compound; method; interfacial energy [J m-2]
AlN(0001)/RhAs interface; ML-r²SCAN; 2.0
ZrSi on AlGaN2(0001); ML-r²SCAN; 0.9